# Surrogate-model predictions for possibly hypothetical materials

Q: What does ML-r2SCAN+rVV10 give for AsTe (Cmc21) (at 300 K)?
A: The lattice thermal conductivity without isotope scattering is 1.13 W/mK.

Q: What does ML-r2SCAN give for C$_3$La$_4$OSe$_3$Ti (#1) (at 300 kelvin)?
A: The lattice thermal conductivity without isotope scattering is 2.40 W/mK.

Task: estimate the ML-r2SCAN result for Ge$_2$O$_6$Ti (#136) (temperature: 300).
Answer: κ$_L$ (avg., isotopically pure, 300 K, r2SCAN-BTE) 17.6 W/mK

Task: estimate the ML-r2SCAN+U result for Nb$_2$O$_7$Sn$_2$ (#2) (at 300 kelvin).
Answer: lattice thermal conductivity without isotope scattering 1.54 W/mK

Q: What does ML-r2SCAN give for C6H4CuN5 (P-1) (at 300 K)?
A: The lattice thermal conductivity without isotope scattering is 1.36 W/mK.

Task: estimate the ML-r2SCAN result for Dy$_2$O$_{14}$S$_2$Te$_2$Zn (#2) (at 300 kelvin).
Answer: lattice thermal conductivity without isotope scattering 1.58 W/mK

Task: estimate the ML-r2SCAN result for Ac$_2$La$_2$N$_2$O$_3$ (#58) (at 300 kelvin).
Answer: lattice thermal conductivity without isotope scattering 4.3 W/mK

Task: estimate the ML-r2SCAN result for Tl2HgAl3Ge3O12 (P-1) (temperature: 300).
Answer: κ$_L$ (avg., isotopically pure, 300 K, r2SCAN-BTE) 1.03 W/mK

Task: estimate the ML-r2SCAN result for CaMgP$_2$Sr (#36).
Answer: κ$_L$ (avg., isotopically pure, 300 K, r2SCAN-BTE) 3.21 W/mK

Task: estimate the ML-r2SCAN result for Ba$_4$Cu$_3$HfO$_9$ (#223) (at 300 kelvin).
Answer: lattice thermal conductivity without isotope scattering 4.1 W/mK

Q: What does ML-r2SCAN+U give for BrClF$_4$V$_2$ (#10) (at 300 kelvin)?
A: The lattice thermal conductivity without isotope scattering is 5.5 W/mK.

Q: What does ML-r2SCAN give for Ca2AsF (Pmmn)?
A: The κ$_L$ (avg., isotopically pure, 300 K, r2SCAN-BTE) is 5.0 W/mK.